Q: What does ML-DFT (r2SCAN) give for monoclinic Sr3CuPtO6 [C2/c, monoclinic]?
A: The F_vib including zero-point energy at 600 K is -76 meV per atom.

Task: estimate the ML-DFT (r2SCAN) result for Zn4Ni5Cu [P4/mmm].
Answer: bulk modulus (K) 172 GPa

Task: estimate the ML-DFT (r2SCAN) result for La2Sn2O7 pyrochlore.
Answer: predicted hydrostatic deformation potential of the gap (dE_g/dlnV) -8.50 eV

Task: estimate the ML-DFT (r2SCAN) result for orthorhombic Sc4Fe2Te3O18 [Cmm2, orthorhombic].
Answer: thin-film piezo coefficient e31f (max.) 0.210 C/m²

Task: estimate the ML-DFT (r2SCAN) result for hexagonal AgFeP [P-62m, hexagonal].
Answer: elastic stiffness C33 155 GPa

Task: estimate the ML-r2SCAN+rVV10 result for triclinic Nb4SiBi2Se12 [P-1, triclinic].
Answer: B/G ratio 1.82

Q: What does ML-DFT (r2SCAN) give for trigonal Ni10GaCa6 [P-31m, trigonal]?
A: The figure of merit ρ_0λ is 22.8 ×10⁻¹⁶ Ω m².

Task: estimate the ML-DFT (r2SCAN) result for monoclinic Rb3SrBi(P2O7)2 [P21, monoclinic].
Answer: conduction-band density-of-states effective mass 5.6 m₀

Task: estimate the ML-r2SCAN+U result for trigonal Ba4Ta2O9 [P-3c1, trigonal].
Answer: c_V(298 K) 0.294 J/g·K

Task: estimate the ML-DFT (r2SCAN) result for tetragonal Ta26VFe6Mo6Pt [P-42m, tetragonal].
Answer: reflectance at 633 nm 61.4 %

Task: estimate the ML-DFT (r2SCAN) result for orthorhombic YMnGe [Pnma, orthorhombic].
Answer: ω_p,max 1.86 eV

Q: What does ML-DFT (r2SCAN) give for HfZrFe2Sn4 [Pbam]?
A: The magnitude of the spin polarisation P at the Fermi energy is 0.2 %.